Surrogate-model predictions

When Cu3Au (111)/Sc2Si2O7 (110) (thortveitite type) is calculated with surrogate r2SCAN+rVV10 (remark: this method failed a lab check: a work of adhesion's change between two substrates), the work of separation (WoS) is 0.8 J m-2.